Estimates, from a fitted model

Each compound, then its ML-estimated band gap [electron-volts]
NaSbS2O8 4.60
SnO1.75Se0.25 2.57
K4Cu3Er9S12.75Ag4.25 1.32
La0.3Y0.7H3 2.32
HgLi2S2 2.63
K7Ta0.95Nb0.05As4 1.22
Sr3RbB3I6O23 4.03
Zn1.007S0.945As0.0083P0.0407 3.33
YbO6Si6 1.55
MnMgY2O6 2.47
CuCaSeF 2.92
Cs2SnI4.26Cl1.74 1.62
Nd2O0.3Se2.7 2.01
Gd0.16Sb1.84S3 1.48
Ba2Fe2Se5 0.37
Ba0.97Sr0.03ZnSbF 0.80
KGaTe2 1.65
Al3.85Li0.15SiC4 2.50
PbGe0.59Ti0.41P2O8 3.44
AgYSrSe3 2.23
CdK2Te2 2.62
NaPrPt2S6 1.25
ordered As0.5P1.5CdSi (C2) 2.06
SrTeMo2O9 3.14